Estimates from a network trained on simulations:

Task: estimate the ML-vdW-DF-cx result for O<sub>8</sub>TeWZr (#5).
Answer: magnetic moment 0.000 μB per atom

Task: estimate the ML-r2SCAN result for Ca<sub>2</sub>SiTi (#225).
Answer: zero point energy 31.2 meV/atom